ML-r2SCAN, quasi-harmonic to first order predicts that Ti<sub>9</sub>ZnHg<sub>12</sub>N<sub>7</sub> (#6) has a mean linear thermal expansion coefficient at 300 K from r2SCAN of 15 10⁻⁶/K.

ML-r2SCAN+D3 predicts that melt-quenched amorphous S<sub>0.78</sub>Sb<sub>0.13</sub>Ge<sub>0.09</sub> (remark: a learned potential made the glass) has an estimated band gap (tail states excluded) of 1.9 eV.

ML-DFT (r2SCAN) gives amorphous SiO2/HfO2 with an oxide layer of 75% Ga and 25% Ac (remark: a learned potential made the glass; this method failed a lab check; the HfO2 is largely crystalline) a threshold-voltage change (ΔV<sub>TH</sub>) of -0.16 V.

ML-r2SCAN+rVV10 with HSE06 band edges gives the Zn(0001)/SrF<sub>2</sub>(110) (fluorite structure) interface a Schottky barrier to the conduction band of 3.7 eV.